Surrogate-model predictions

Sr3Sn2O7(100) (Cmcm) covered by NdOBr(001) (P4/nmm) by ML-r2SCAN+rVV10 => work of separation 0.4 J/m²
ZnS(100) (F-43m) covered by ScSi(010) (Cmcm) by ML-r2SCAN+rVV10 (remark: this method failed a lab check: work of separation) => work of separation 1.7 J/m²
KNbO3(100) (Amm2) covered by Pt(111) (Fm-3m) by ML-r2SCAN+rVV10 (remark: this method failed a lab check: work of separation) => work of separation 0.6 J/m²
Cs2PbCl6(111) (Fm-3m) covered by Rh(111) (Fm-3m) by ML-r2SCAN+rVV10 (remark: this method failed a lab check: work of separation) => work of separation 1.6 J/m²